{"compound": "tetragonal Zr₅O₆Te₄", "space_group": "#139", "method": "ML-HSE", "estimated band gap [eV]": 0.90}
{"compound": "amorphous Nb₇₃Bi₂₇ (at.%)", "method": "ML-r2SCAN+rVV10", "remark": "a learned potential made the glass", "density [g/cm³]": 9.10}